Surrogate-model predictions

Pm-3m CoAl(100) on P4/mmm Ba2Nb5O9(001) was studied in ML-predicted r²SCAN+rVV10, where its work of separation (WoS) equals 2.53 J m-2. Pt2Si(112) on top of Rh(100) was studied in ML-predicted r²SCAN+rVV10, where its work of separation (WoS) equals 4.06 J m-2. HfS3(001) on top of RbTbS2(10-14) was studied in ML-predicted r²SCAN+rVV10, where its work of separation (WoS) equals 0.29 J m-2. Within ML-predicted r²SCAN+rVV10, Mo2C(010) on top of WTe2(001) is found to have a work of separation (WoS) of 1.42 J m-2. rock-salt NbN(100) on top of Mo3Ge(100) was studied in ML-predicted r²SCAN+rVV10, where its work of separation (WoS) equals 3.07 J m-2. IrGe4(10-10) on top of Sc5Ge3(10-11) was studied in ML-predicted r²SCAN+rVV10, where its work of separation (WoS) equals 2.37 J m-2. Within ML-predicted r²SCAN+rVV10, Pb(001) on CoSi(110) (FeSi structure) (remark: this method has passed no lab check, and failed one on pairs that react) is found to have an interfacial cleavage energy of 1.25 J m-2. Within ML-predicted r²SCAN+rVV10, LaPt2(111) on top of NbB2(11-20) is found to have a work of separation (WoS) of 3.32 J m-2. Within ML-predicted r²SCAN+rVV10, PdTe(10-10) on top of Nb2GaC(0001) is found to have a work of separation (WoS) of 3.27 J m-2. Ta(100) on top of La10Si8O3(10-10) was studied in ML-predicted r²SCAN+rVV10, where its work of separation (WoS) equals 2.88 J m-2. Within ML-predicted r²SCAN+rVV10, Ir(001) on Si-ended CoSi(111) (FeSi type) (remark: this method has passed no lab check, and failed one on pairs that react) is found to have an interfacial cleavage energy of 5.02 J m-2. WC(11-20) on top of ε-GaSe(0001) was studied in ML-predicted r²SCAN+rVV10 (remark: this method failed a lab check: work of separation), where its work of separation (WoS) equals 0.76 J m-2. Within ML-predicted r²SCAN+rVV10, Ti2GaC(10-10) on top of BaPd(010) is found to have a work of separation (WoS) of 1.27 J m-2. Within ML-predicted r²SCAN+rVV10, RbTmO2(0001) on top of CaMg2As2(0001) is found to have a work of separation (WoS) of 0.26 J m-2. Within ML-predicted r²SCAN+rVV10, P4/mmm MnPd(001) on I4/mcm Hf2Si(001) is found to have a work of separation (WoS) of 3.67 J m-2. YRh2(110) on top of YNiSb(110) was studied in ML-predicted r²SCAN+rVV10 (remark: this method failed a lab check: work of separation), where its work of separation (WoS) equals 2.77 J m-2. Within ML-predicted r²SCAN+rVV10, Ta4AlC3(0001) on top of BaO(100) (remark: this method failed a lab check: work of separation) is found to have a work of separation (WoS) of 1.13 J m-2. Within ML-predicted r²SCAN+rVV10, Mg(0001) on Si3N4(10−10) (α-silicon nitride structure) (remark: this method failed its lab check) is found to have an interfacial cleavage energy of 2.25 J m-2. P63/mmc PtSn(10-10) on P63/mmc MoS2(0001) was studied in ML-predicted r²SCAN+rVV10 (remark: this method failed a lab check: work of separation), where its work of separation (WoS) equals 0.49 J m-2. Ru2Si(001) on top of ScS(100) was studied in ML-predicted r²SCAN+rVV10, where its work of separation (WoS) equals 2.2 J m-2. Within ML-predicted r²SCAN+rVV10, Pnma Ni2Si(001) on P63/mmc La(0001) is found to have a work of separation (WoS) of 3.24 J m-2. AuZn(100) on top of In(110) was studied in ML-predicted r²SCAN+rVV10, where its work of separation (WoS) equals 1.7 J m-2. SrO(100) on top of BaMg2P2(0001) was studied in ML-predicted r²SCAN+rVV10, where its work of separation (WoS) equals 1.2 J m-2. body-centered cubic W(100) on top of KZnF3(110) was studied in ML-predicted r²SCAN+rVV10 (remark: this method failed a lab check: work of separation), where its work of separation (WoS) equals 1.64 J m-2.